NiCuFeTe2S2 (Imma) by ML-r2SCAN+rVV10 -> Fermi-level density of states 0.445 per eV per atom
C17P10Cs2O4S (P-1) by ML-r2SCAN+rVV10 -> energy separation ΔE to the next valence band 0.026 eV
RuCdAgF6 (P-31c) by ML-DFT-r2SCAN -> band-gap shift per unit pressure -27 meV/GPa
ScAs3Se6 (R-3m) by ML-r2SCAN and r2SCAN+rVV10 -> electronic polarisability 47.6 Å³ per formula unit
MoN-terminated MoN(11−20) (δ-MoN type)–Ce(001) interface by ML-r2SCAN+rVV10 (remark: this method failed a lab check) -> work of adhesion (limited to the metal's work of cohesion) 2.95 J m⁻²
Th2Pd3S2 (R-3m) by ML-DFT-r2SCAN -> min. plasma freq. 1.78 eV
VGeSeS (I222) by ML-DFT-r2SCAN -> average elastic wave velocity v_m 2.64 km/s
CuMgV4 (P-6) by ML-DFT-r2SCAN -> min. plasma freq. 1.92 eV
ordered OsTe1.5Se0.5 (P21) by ML-r2SCAN+rVV10 -> spin polarization P at the Fermi energy 13 %
Rh2IrSc6 (P-3m1) by ML-DFT-r2SCAN -> elastic modulus c33 129 GPa
CeRh12B6 (R-3m) by ML-DFT-r2SCAN -> density 10.1 g/cc
BiNpO6H2 (P-1) by ML-r2SCAN with spin–orbit coupling -> r2SCAN gap with SOC 0.67 eV
IrRhMoW (Pmmm) by ML-DFT-r2SCAN -> average elastic wave velocity v_m 3.76 km/s
V3Ni4 (Immm) by ML-DFT-r2SCAN -> B/G 2.51
MoMgO (P21/m) by ML-DFT-r2SCAN -> magnitude of the spin polarisation of the Fermi-level density of states 1.9 %
AgRbN2H4S2O6 (P21) by ML-DFT-r2SCAN -> stabilisation energy of the electron polaron 138 meV